At the ML-r2SCAN with HSE06 band edges level, a vacant oxygen site (Va_O) in lanthanum oxysulphide (La2O2S) (P-3m1, No. 164) (remark: further charges may be stable) shows a (+/0) CTL above the VBM of 3.29 eV.
At the ML-DD-RSH-CAM level, a vacant fluorine site (Va_F) in Ag2CuF6Zn (P21/c, No. 14) (remark: further charges may be stable) shows a (+/0) CTL above the VBM of 4.13 eV.
According to ML-r2SCAN with HSE06 band edges, W on Cd's site in Be3Zn3CdTeSe8 (P-1) (remark: further charges may be stable) has a (+/0) CTL above the VBM of 0.91 eV.
At the ML-r2SCAN+rVV10 with HSE06 band edges level, Cl on Se's site in In2Se2S (I41md) (remark: further charges may be stable) shows a (+/0) CTL above the VBM of 1.97 eV.
According to ML-DD-RSH-CAM, a vacant oxygen site (Va_O) in O3ScSi (P21/c, No. 14) (remark: further charges may be stable) has a (+/0) CTL above the VBM of 2.94 eV.
At the ML-DD-RSH-CAM level, a tin dopant on an indium site (Sn_In) in indium tellurate (In2TeO6) (P321, No. 150) (remark: further charges may be stable) shows a (+/0) CTL above the VBM of 4.38 eV.
According to ML-DD-RSH-CAM, an yttrium dopant on a strontium site (Y_Sr) in distrontium stannate (Sr2SnO4) (Cmce, No. 64) (remark: further charges may be stable) has a (+/0) CTL above the VBM of 6.13 eV.
According to ML-HSE06, Ga on B's site in K3BO3 (R-3c) (remark: further charges may be stable) has a (+/0) CTL above the VBM of 0.75 eV.
At the ML-DD-RSH-CAM level, Pt on Zn's site in MgZn2N2 (P-3m1) (remark: further charges may be stable) shows a (+/0) CTL above the VBM of 0.97 eV.
At the ML-r2SCAN with HSE06 band edges level, a sulfur dopant on a fluorine site (S_F) in BaF6IrLi (P-31c, No. 163) (remark: further charges may be stable) shows a (+/0) CTL above the VBM of 1.17 eV.
At the ML-HSE06 level, Si on P's site in Cu(H2PO2)2 (P21/c) (remark: further charges may be stable) shows a (+/0) CTL above the VBM of 0.50 eV.
At the ML-DD-RSH-CAM level, an iron dopant on a cadmium site (Fe_Cd) in Cd4Nb2O9 (P21/c, No. 14) (remark: further charges may be stable) shows a (+/0) CTL above the VBM of 3.39 eV.
According to ML-r2SCAN+rVV10 with HSE06 band edges, a fluorine dopant on a tellurium site (F_Te) in BaCuTe3Y (Cmcm, No. 63) (remark: further charges may be stable) has a (+/0) CTL above the VBM of 1.13 eV.
According to ML-HSE06, an arsenic dopant on a chlorine site (As_Cl) in C7H5ClO3 (P21/c, No. 14) (remark: further charges may be stable) has a (+/0) CTL above the VBM of 0.88 eV.
At the ML-HSE06 level, an aluminum interstitial (Al_i) in Ag3Al3Lu4Se12 (C2, No. 5) (remark: further charges may be stable) shows a (+/0) CTL above the VBM of 2.15 eV.
At the ML-HSE06 level, the hydrogen interstitial (H_i) in AgIn3P2Se2 (P-4m2, No. 115) (remark: further charges may be stable) shows a (+/0) CTL above the VBM of 0.94 eV.
According to ML-r2SCAN+rVV10 with HSE06 band edges, a zirconium dopant on an yttrium site (Zr_Y) in CuTe2Y (P3m1, No. 156) (remark: further charges may be stable) has a (+/0) CTL above the VBM of 0.67 eV.
According to ML-r2SCAN+rVV10 with HSE06 band edges, a vacant oxygen site (Va_O) in C15H18N2O2S (P-1, No. 2) (remark: further charges may be stable) has a (+/0) CTL above the VBM of 0.35 eV.
At the ML-HSE06 level, a nitrogen interstitial (N_i) in AlGa3N4 (Cm, No. 8) (remark: further charges may be stable) shows a (+/0) CTL above the VBM of 1.99 eV.
At the ML-HSE06 level, a vacant gallium site (Va_Ga) in lithium gallium disulfide (LiGaS2) (Ima2, No. 46) (remark: further charges may be stable) shows a (+/0) CTL above the VBM of 1.32 eV.
According to ML-HSE06, a vacant cesium site (Va_Cs) in CsCuNd2Se4 (Cmcm, No. 63) (remark: further charges may be stable; 4f levels left out) has a (+/0) CTL above the VBM of 0.01 eV.
According to ML-r2SCAN+rVV10 with HSE06 band edges, a fluorine dopant on an oxygen site (F_O) in C7H7LiO4 (P21/c, No. 14) (remark: further charges may be stable) has a (+/0) CTL above the VBM of 2.57 eV.
According to ML-HSE06, an aluminum dopant on a magnesium site (Al_Mg) in magnesium selenite (MgSeO3) (Pnma, No. 62) (remark: further charges may be stable) has a (+/0) CTL above the VBM of 3.46 eV.
According to ML-r2SCAN with HSE06 band edges, interstitial H in PtSiSb (Pbca) (remark: further charges may be stable) has a (+/0) CTL above the VBM of 0.31 eV.
According to ML-HSE06, a carbon dopant on a nitrogen site (C_N) in InLi6N3 (C2/m, No. 12) (remark: further charges may be stable) has a (+/0) CTL above the VBM of 0.71 eV.
According to ML-HSE06, the aluminum interstitial (Al_i) in Se8Sn2Zr3 (C2/m, No. 12) (remark: further charges may be stable) has a (+/0) CTL above the VBM of 0.88 eV.
According to ML-r2SCAN with HSE06 band edges, a nitrogen dopant on an oxygen site (N_O) in triclinic disilver dimolybdate (remark: further charges may be stable) has a (+/0) CTL above the VBM of 0.62 eV.
At the ML-HSE06 level, Li on Sn's site in Li2BeSnS4 (I-4) (remark: further charges may be stable) shows a (+/0) CTL above the VBM of 1.14 eV.
According to ML-HSE06, Tb on Ge's site in Y3CuGeS7 (P63) (remark: further charges may be stable; 4f levels left out) has a (+/0) CTL above the VBM of 0.26 eV.
According to ML-r2SCAN with HSE06 band edges, a lead dopant on a thallium site (Pb_Tl) in SSeSnTl2 (P21/m, No. 11) (remark: further charges may be stable) has a (+/0) CTL above the VBM of 0.59 eV.
At the ML-r2SCAN with HSE06 band edges level, a selenium-on-aluminum antisite (Se_Al) in copper aluminum selenide (CuAlSe2) (I-42d, No. 122) (remark: further charges may be stable) shows a (+/0) CTL above the VBM of 0.55 eV.
According to ML-r2SCAN with HSE06 band edges, a lead dopant on a thallium site (Pb_Tl) in S3TaTl (Pnma, No. 62) (remark: further charges may be stable) has a (+/0) CTL above the VBM of 1.07 eV.